| formula | symmetry | functional | result |
|---|---|---|---|
| TiO(SO3) | I-4 | ML-r²SCAN+U | estimated band gap 2.23 eV |
| Ba5Er4Nb6Te7 | Pm-3m | ML-r²SCAN | resistivity at 300 K 85 μΩ cm |